Estimated by a model fitted to DFT

With estimated r²SCAN+rVV10, we obtain for P63/mmc Ti2GaN(0001) on Ama2 Sr2SnS4(100) (remark: this method failed a lab check: work of separation) a work of separation W_sep of 2.83 J/m2.

With estimated r²SCAN+rVV10, we obtain for P3̄m1 MgAl₂C₂(101̄1) covered by Cmcm BaPd(010) (remark: this method failed a lab check: work of separation) a work of separation W_sep of 0.81 J/m2.